Calculated results with some random noise added

According to approximate hybrid DFT (HSE06), a gallium substitutional on titanium next to a magnesium substitutional on titanium in rutile (TiO2) (remark: sensitive to the host's soft mode; Ga_Ti–Mg_Ti(0) may not be converged) has an Eb (isolated defects minus complex) for neutral pair from neutral constituents of 0.39 eV.

At the approximate hybrid DFT (HSE06) level, Ga on Al's site next to Si on Al's site in theta-Al2O3 [C2/m] shows an Eb (isolated defects minus complex) for Fermi level at the conduction band minimum of 0.88 eV.

According to approximate hybrid DFT (HSE06), a chlorine substitutional on tellurium next to an indium substitutional on cadmium in zinc-blende CdTe [F-43m] has an Eb (isolated defects minus complex) for Fermi level at the conduction band minimum of 0.71 eV.

At the approximate hybrid DFT (HSE06) level, a boron substitutional on silicon next to a nitrogen substitutional on oxygen in alpha-quartz SiO2 (remark: B_Si–N_O(+2) has rearranged away from the named sites; the host may rearrange around B_Si–N_O(+2)) shows an Eb (isolated defects minus complex) for B_Si^{+1} + N_O^{+1} -> (B_Si–N_O)^{+2} of 2.96 eV.

According to approximate hybrid DFT (HSE06), N on O's site next to interstitial H in monoclinic HfO2 [P21/c] has a (0/-2) thermodynamic transition level above the valence band edge of 4.19 eV.

According to approximate hybrid DFT (HSE06), aluminum on a lattice site next to gold on a lattice site in diamond cubic Si has a (+1/0) thermodynamic transition level above the valence band edge of -0.2 eV.

At the approximate hybrid DFT (HSE06) level, Al on B's site next to Si on B's site in h-BN [P63/mmc] shows a (0/-1) thermodynamic transition level above the valence band edge of 3.58 eV.

At the approximate hybrid DFT (HSE06) level, a beryllium substitutional on silicon next to a beryllium substitutional on silicon in 4H-SiC [P6_3mc] (remark: Be_Si–Be_Si(0) may not be converged; Be_Si–Be_Si can rearrange into a lower defect) shows a (0/-1) thermodynamic transition level above the valence band edge of 0.09 eV.

At the approximate hybrid DFT (HSE06) level, an aluminum substitutional on gallium next to a chlorine substitutional on oxygen in beta-Ga2O3 shows an Eb (isolated defects minus complex) for Al_Ga^{0} + Cl_O^{+1} -> (Al_Ga–Cl_O)^{+1} of -0.15 eV.

At the approximate hybrid DFT (HSE06) level, Hf on Y's site next to interstitial O in cubic Y2O3 [Ia-3] shows a (+1/-1) thermodynamic transition level above the valence band edge of 1.55 eV.

According to approximate hybrid DFT (HSE06), a nitrogen substitutional on sulfur next to a niobium substitutional on tungsten in tungstenite (WS2) [P6_3/mmc] has an Eb (isolated defects minus complex) for N_S^{-1} + Nb_W^{-1} -> (N_S–Nb_W)^{-2} of -0.55 eV.

At the approximate DFT (r2SCAN) level, antimony hopping between interstitial positions in bulk 2H-WSe2 [P6_3/mmc] (neutral charge state, unpaired electrons: 1) (remark: r2SCAN's barrier changed by -0.13 eV from the smaller supercell to the larger, so it may not be converged in the cell's size) shows an Em in the (0 0 1) plane of 0.7 eV.

At the approximate hybrid DFT (HSE06) level, bismuth on a lattice site next to sulfur on a lattice site in diamond-cubic Ge [Fd-3m] shows an Eb (isolated defects minus complex) for Bi_Ge^{+1} + S_Ge^{0} -> (Bi_Ge–S_Ge)^{+1} of 1.28 eV.

At the approximate hybrid DFT (HSE06) level, a gallium substitutional on aluminum next to a hafnium substitutional on aluminum in 2H-AlN shows an Eb (isolated defects minus complex) for neutral pair from neutral constituents of 0.1 eV.

At the approximate hybrid DFT (HSE06) level, C on Ga's site next to a vacancy of N in wurtzite GaN [P63mc] (remark: C_Ga–v_N can rearrange into a lower defect) shows a (+2/+1) thermodynamic transition level above the valence band edge of 2.65 eV.

At the approximate hybrid DFT (HSE06) level, a germanium substitutional on zirconium next to the oxygen self-interstitial in monoclinic ZrO2 [P2_1/c] shows an Eb (isolated defects minus complex) for Ge_Zr^{-2} + O_i^{-2} -> (Ge_Zr–O_i)^{-4} of -0.12 eV.